Estimates for ideal, clean interfaces

{"formula": "Fd-3m Si(111) on I41/a SrZnF4(112)", "xc": "ML-predicted r²SCAN+rVV10", "W_sep [J/m2]": 1.57}
{"formula": "cubic RbF(100) with a monoclinic CuAl(001) overlayer", "xc": "ML-predicted r²SCAN+rVV10", "remark": "this method failed a lab check: work of separation", "W_sep [J/m2]": 0.68}
{"formula": "hexagonal NbN(101̄0) with a rhombohedral Bi(011̄2) overlayer", "xc": "ML-predicted r²SCAN+rVV10", "W_sep [J/m2]": 0.77}
{"formula": "Pm-3m Cu3Au(100) on R-3m Y2C(0001)", "xc": "ML-predicted r²SCAN+rVV10", "W_sep [J/m2]": 3.01}